Surrogate-model predictions

4H-carborundum, diffusion of silicon-site ruthenium via silicon vacancies, singly positive; surrogate hybrid DFT (HSE06); migration barrier: 5.06 eV